Estimates for ideal, clean interfaces

Crystal & Method & Ideal work of separation [J m-2] \\
\hline
Pm$\bar{3}$n W(111) on a Fm$\bar{3}$m Fe$_3$Si(111) substrate & surrogate r2SCAN+rVV10 & 6.79 \\
Pm-3m TmAu(100) on P41212 Ti5Si4(001) & surrogate r2SCAN+rVV10 & 3.07 \\